These notes report only estimates from a machine-learned model of what the named methods would give, not calculations or measurements. Some random noise has been added.

Surrogate r2SCAN+rVV10 work of separation after relaxation for Sn (100) in contact with Ti-terminated Ti5Si3 (0001) (Mn5Si3 type) across an interface containing F at an areal density of 13.2 nm^-2 (remark: this method has passed no lab check, and failed one on pairs that react): about 0.2 J m-2.
Applied to a complex of one vacancy and two C and two Bi on adjoining lattice sites in diamond cubic Si (Fd-3m) (remark: all defects neutral), surrogate HSE06 gives the total vacancy-dopant binding energy as 4.9 eV.
Result for the complex formed when the W_i defect joins the vacancy-dopant cluster Bi2V in diamond cubic Si (Fd-3m), surrogate HSE06 level, capture energy (drop in energy on adding one neutral interstitial to the neutral cluster): about 1.9 eV.
The surrogate HSE06 data give the binding energy E_b (energy cost of separating the pair) for neutral defects for a Be–La defect pair (Be_Si–La_Ge) in zinc blende SiGe (ordered alloy structure) as about 1.56 eV.
Within surrogate r2SCAN+rVV10, the relaxed separation work for the Sr (001)-on-YSi (010) (CrB type) interface carrying 2.4 F atoms per square nanometre (remark: this method has passed no lab check, and failed one on pairs that react) comes to 1.2 J m-2.
Based on surrogate r2SCAN, the segregation energy (energy change on moving the dopant from inside the semiconductor to its most stable interface site) for Zr at an interstitial site at an interface site in the ScAs/Si (100) stack (remark: an idealized interface) is estimated at -1.49 eV.
If surrogate r2SCAN is used for Mo (110) on TiN (110) (rock salt type) with 7.9 S atoms per square nanometre where the two meet (remark: not checked against measurements), the resulting impurity-modified work of separation is 1.4 J m-2.
With exchange and correlation described by surrogate r2SCAN+rVV10, the interfacial work of separation (both surfaces relaxed, impurity retained by the one that binds it more strongly) for Rh (001) on PdCoO2 (01-12) (delafossite type) with O at an areal density of 13.9 nm^-2 between them (remark: this method has passed no lab check, and failed one on pairs that react) is 2.12 J m-2.
In the case of the RuAl (110)/NaCl (110) (rock salt type) stack with O at an areal density of 13.7 nm^-2 between the layers (remark: this method failed a lab check: a work of adhesion's change between two substrates), the relaxed work of adhesion from surrogate r2SCAN+rVV10 is 0.6 J m-2.
Here the dopant segregation energy (positive if the dopant prefers the semiconductor interior to every interface site) for one Li atom in an interstitial position at the boundary between Si (111) and a film of Pt2Ga3 (remark: an idealized interface) is given by surrogate r2SCAN as -0.49 eV.
